Approximate values from a learned model for real and hypothetical materials:

La2MgAl12Ga6Ru15 (Immm)
functional: ML-r2SCAN, quasi-harmonic to first order
mean linear thermal expansion at 300 K by r2SCAN: 8.2 10⁻⁶/K

TiTh3B8 (P6/mmm, #191)
functional: ML-r2SCAN, quasi-harmonic to first order
mean linear thermal expansion at 300 K by r2SCAN: 6.5 10⁻⁶/K

Ti3Te (P21/m)
functional: ML-r2SCAN+rVV10
mean linear thermal expansion at 300 K: 10.6 ppm/K

Al3CuSiSn2Ir2 (P-3m1, #164)
functional: ML-r²SCAN
mean linear thermal expansion at 300 K: 10.8 ppm/K